Estimates for ideal, clean interfaces

At the ML-predicted r2SCAN+rVV10 level, the palmierite-type Sr$_3$V$_2$O$_8$(01-12)/rhombohedral BiAlO$_3$(11-20) interface shows an ideal work of separation (W$_{sep}$) of 1.66 J/m^2.
At the ML-predicted r2SCAN+rVV10 level, the orthorhombic Mo$_2$C(111)/fcc Ni(100) interface shows an ideal work of separation (W$_{sep}$) of 4.31 J/m^2.